These calculated values have been blurred a little, so none is exact.

For C2221 Y3TaO7(110) on Fm-3m CeO2(111), the valence offset (film less substrate) at the approximate r²SCAN+rVV10 with HSE06 band edges level of theory is about -0.51 eV.
Here the valence offset (film less substrate) for the InBr(111)/Nd2S3(100) heterointerface (remark: 4f levels left out) is given by approximate r²SCAN+rVV10 with HSE06 band edges as about 1.5 eV.
In this work, the valence offset (film less substrate) for the Ge(111)/PbF2(111) heterointerface at the approximate r²SCAN+rVV10 with HSE06 band edges level is 2.88 eV.
In the case of the Cu2MgSiS4(010)/Cu2HgSiS4(010) heterointerface, the valence offset (film less substrate) from approximate r²SCAN+rVV10 with HSE06 band edges is about 0.33 eV.
When the 4H SiC(11-20)/trigonal SiO2(10-10) heterointerface is treated with approximate r²SCAN+rVV10 with HSE06 band edges, the valence offset (film less substrate) is about 2.84 eV.
The approximate r²SCAN+rVV10 with HSE06 band edges functional places the valence offset (film less substrate) for P3121 Te(10-10) on I-42d SiO2(100) at 4.6 eV.
Based on approximate r²SCAN+rVV10 with HSE06 band edges, the valence offset (film less substrate) for I-42d CdGeAs2(100) on P63/mmc MgMoN2(10-12) is estimated at -0.30 eV.
What does approximate r²SCAN+rVV10 with HSE06 band edges give for the valence offset (film less substrate) of Fm-3m AgCl(100) on Pnma Sb2S3(100)? about -0.01 eV.
Q: What is the approximate r²SCAN+rVV10 with HSE06 band edges valence offset (film less substrate) for Ibam SiS2(110) on R3m BaTiO3(11-20)? A: -0.20 eV.
With approximate r²SCAN+rVV10 with HSE06 band edges, the valence offset (film less substrate) for the AgInSe2(110)/tetragonal GeO2(100) heterointerface is 2.5 eV.
This section concerns the SiO2(101) (P43212)/BaSiN2(010) heterointerface, whose valence offset (film less substrate) in approximate r²SCAN+rVV10 with HSE06 band edges is about -3.47 eV.
Approximate r²SCAN+rVV10 with HSE06 band edges puts the valence offset (film less substrate) for the Ca2AsI(0001)/CaMg2As2(0001) heterointerface at -1.6 eV.
Here the valence offset (film less substrate) for the CuGaO2(01-12)/RuP2(101) heterointerface is given by approximate r²SCAN+rVV10 with HSE06 band edges as about -1.18 eV.
The table lists the approximate r²SCAN+rVV10 with HSE06 band edges valence offset (film less substrate) for the CrN(100)/SnF4(001) heterointerface as about 4.64 eV.
